Surrogate-model predictions

Crystal	System	Method	Remark	Result
4H-SiC	Sn_C-Ti_Si pair	ML-estimated HSE06	shallow levels aren't counted	transition level above valence band (0/-1) 2.99 eV
polar orthorhombic HfO2	Na_Hf-F_i complex	ML-estimated HSE06	shallow levels aren't counted	0/-1 ionization level above the VBM 1.08 eV